crystal  symmetry  functional  reflectance (650 nm) [%]
Y2TiPt3Zn4  #115  ML-r²SCAN  61.9
VCoMo  Cmcm  ML-r²SCAN  62.1
Zr9Ni2C2N2  #38  ML-r²SCAN  52.0
Sc3NiC4  Immm  ML-r²SCAN  46.7
Y2Ni4AgP3  #115  ML-r²SCAN  48.3
ErFe2P2  I4/mmm  ML-r²SCAN  46.9
Sc6CuSn3Pd7Pt2  #189  ML-r²SCAN  51.2
Mg2Ti8Zn4Cu9Ge  Cmm2  ML-r²SCAN  58.1
Sc3ZrIr  #12  ML-r²SCAN  54.5
Sr2La2Ge2O  #139  ML-r²SCAN  39.3
Ce3ScSi3Bi5  #71  ML-r2SCAN+rVV10  53.1
Yb2ZnSe4  Fd-3m  ML-r2SCAN+rVV10  14.3
CoPd2Sn3  #123  ML-r²SCAN  58.3
LaY4ScAl6  #160  ML-r²SCAN  60.2
V3TiO  #221  ML-r²SCAN  57.9
Y3Al4AgIr2Pd2  Amm2  ML-r²SCAN  56.8
CaHfBi2  #160  ML-r2SCAN+rVV10  40.9
FZr  #62  ML-r²SCAN  40.5
Y6LiP2  #189  ML-r²SCAN  47.1
La4RuIr  #65  ML-r²SCAN  53.6
SnTa6Bi8  #147  ML-r²SCAN  52.2
MoVFe14  C2/m  ML-r²SCAN  57.8
Fe4CuGa5  #123  ML-r²SCAN  54.7
PbAgZn2  #8  ML-r²SCAN  73.0